At the ML-r2SCAN level, Rb₅AlSe₆ (#11) shows an electron effective mass m* of 1.12 m_0.
According to ML-r2SCAN, Sr4B2IBrN4 (P-1) has an electron effective mass m* of 0.42 m_0.